Mg8IrPt2 (space group C2/m) by ML-DFT-r2SCAN → R at λ = 550 nm 62.1 %
Li9Ti5V10Cu6O30 (space group P3m1) by ML-DFT-r2SCAN → R at λ = 550 nm 23.2 %
trigonal La3Mn3Ni2As2Pd6 (space group P-3m1) by ML-r2SCAN+rVV10 → R at λ = 550 nm 48.5 %
cubic LaCuAl4 (space group P-43m) by ML-DFT-r2SCAN → R at λ = 550 nm 63.9 %